## Ba₂AgSb (space group Fm-3m), tin-for-antimony substitution (Sn_{Sb})
ML-r2SCAN+rVV10 with HSE06 band edges results
remark: further charges may be stable
transition level above valence band (0/-1): 0.0 eV

## MgSn(BO₃)₂ (space group R-3), beryllium-for-boron substitution (Be_{B})
ML-r2SCAN with HSE06 band edges results
remark: further charges may be stable
transition level above valence band (0/-1): 1.9 eV

## LaZnPO (space group P4/nmm), nitrogen-for-oxygen substitution (N_{O})
ML-r2SCAN with HSE06 band edges results
remark: further charges may be stable
transition level above valence band (0/-1): 0.0 eV

## Na₆WP₄ (space group P6₃mc), niobium-for-tungsten substitution (Nb_{W})
ML-r2SCAN+rVV10 with HSE06 band edges results
remark: further charges may be stable
transition level above valence band (0/-1): 0.5 eV

## CaZn₃O₄ (space group Cm), lithium-for-calcium substitution (Li_{Ca})
ML-r2SCAN with HSE06 band edges results
remark: further charges may be stable
transition level above valence band (0/-1): 1.3 eV

## AgGaSiS₄ (space group I-4), missing sulfur atom (v_{S})
ML-DD-RSH-CAM results
remark: further charges may be stable
transition level above valence band (0/-1): 2.9 eV

## BaPd₂S₄ (space group P2₁/m), nitrogen-for-sulfur substitution (N_{S})
ML-r2SCAN with HSE06 band edges results
remark: further charges may be stable
transition level above valence band (0/-1): 1.7 eV

## Hf₃SiO₈ (space group I-42m), titanium-for-hafnium substitution (Ti_{Hf})
ML-DFT-HSE06 results
remark: further charges may be stable
transition level above valence band (0/-1): 3.9 eV